Machine-learning estimates, not calculations

Compound  Symmetry  System  Theory  Migration barrier [eV]
anatase titanium dioxide  -  Pd(i) diffusion, q=+4  estimated DFT-HSE06  1.53
zinc-blende ZnTe  -  Pt(i) diffusion, q=0  estimated DFT-r2SCAN  0.55
zinc-blende cadmium telluride  -  P(i) diffusion, q=0  estimated DFT-HSE06  0.61
zircon-type ZrSiO4  -  S(i) diffusion, q=+2  estimated DFT-r2SCAN  1.39
monoclinic zirconia  -  vacancy-mediated B diffusion on the Zr sublattice, q=-5  ML-DFT-r2SCAN  2.3
zinc-blende aluminum arsenide  -  Ge(i) diffusion, q=0  surrogate DFT-HSE06  0.94
wurtzite gallium nitride  -  Co(i) diffusion, q=+3  ML-DFT-r2SCAN  1.87
α-quartz germanium dioxide  -  Mo(i) diffusion, q=+2  ML-estimated DFT-r2SCAN  1.27
4H-silicon carbide  -  vacancy-mediated O diffusion on the C sublattice, q=-2  ML-estimated DFT-HSE06  3.94
β-gallium oxide  -  Ag(i) diffusion, q=+2  ML-estimated DFT-r2SCAN  0.3
C  Fd-3m  Se migration by the vacancy mechanism, diamond-cubic, on C's site, paired with a vacancy of C, charge +2  ML-estimated DFT-r2SCAN  9.13
Ge  Fd-3m  Nb migration by the vacancy mechanism, diamond-cubic, on Ge's site, paired with a vacancy of Ge, charge +2  estimated DFT-r2SCAN  1.5